Machine-learning estimates, not calculations

| Formula | Symmetry | Case | Functional | Remark | Result |
|---|---|---|---|---|---|
| monoclinic ZrO2 | - | carbon substituting for oxygen paired with a W_Zr substitution | ML-estimated HSE06 | - | binding energy of the -2 complex 0.54 eV |
| HfZrO4 | Pc | one Li atom in place of a host Hf atom and Si substituting for Hf side by side, an ordered alloy | ML-HSE06 | - | energy lowering upon pairing, Li_Hf(-3) + Si_Hf(-2) → Li_Hf–Si_Hf(-5) -0.35 eV |
| wurtzite AlN | P63mc | carbon atom occupying an aluminum site paired with carbon at an aluminum site | ML-estimated HSE06 | shallow levels aren't counted | transition level above valence band (-2/-4) 5.19 eV |
| hexagonal GaN | - | nearest-neighbor pair of an extra, interstitial Na atom and a C atom at an interstitial site | ML-predicted HSE06 | - | complex binding energy with E_F at the valence band's top -0.66 eV |
| 4H-SiC | - | substitutional Ga on the Si site and Fe at an interstitial site on neighbouring sites | surrogate HSE06 | shallow levels aren't counted | position of the +1/0 level above the VBM 0.96 eV |
| monoclinic HfO2 | P21/c | Li replacing a Hf atom paired with an Y_Hf substitution | ML-estimated HSE06 | shallow levels aren't counted | transition level below conduction band (+1/0) 5.2 eV |
| wurtzite BeO | P63mc | 1NN complex of one Fe atom in an interstitial position with the V_O defect | ML-estimated HSE06 | shallow levels aren't counted | +3/+2 level below the conduction band minimum 7.48 eV |
| β-Ga2O3 | C2/m | interstitial O and the Li_i defect side by side | surrogate HSE06 | - | binding energy (positive if they attract) (Li_i(+1) + O_i(0) → Li_i–O_i(+1)) 0.31 eV |
| rutile GeO2 | - | one Na atom in place of a host Ge atom as a nearest neighbour of a single Sb atom replacing Ge | ML-estimated HSE06 | shallow levels aren't counted | (+1/0) level measured from the valence band maximum 0.51 eV |
| C | Fd-3m | Ga_C substitutional defect and a single Mg atom replacing C on neighbouring sites | ML-HSE06 | shallow levels aren't counted | ε(+2/+1) above the valence band maximum 0.25 eV |
| alpha-quartz SiO2 | P3221 | nearest-neighbor pair of a H_i interstitial and substitutional Zn on the Si sublattice | ML-estimated HSE06 | shallow levels aren't counted | location of ε(+1/0) above the valence band edge 0.74 eV |
| BN | F-43m | Cl on N's site next to O on N's site | estimated HSE06 | - | energy gain upon Cl_N(0) + O_N(-1) → Cl_N–O_N(-1) 1.3 eV |
| c-silicon | - | cobalt interstitial adjacent to a vanadium interstitial | ML-HSE06 hybrid DFT | - | pairing energy (Co_{i} (q = 0) + vanadium_{i} (q = 0) → (Co_{i}-vanadium_{i}) (q = 0), isolated defects minus complex) 0.93 eV |
| θ-Al2O3 | - | nearest-neighbor pair of interstitial Cu and an extra, interstitial C atom | ML-estimated HSE06 | - | binding energy (positive if they attract) (C_i(+3) + Cu_i(+2) → C_i–Cu_i(+5)) -2.31 eV |
| InGaZnO4 | P2/m | silicon substituting for indium next to a Sn_In substitution, an ordered alloy | estimated HSE06 | - | binding energy (positive if they attract) (Fermi level at the valence band's top) -0.28 eV |
| zinc-blende InP | - | Ag substituting for In and N at a site normally held by P side by side | estimated HSE06 | - | binding energy when E_F lies at the valence band's top 0.23 eV |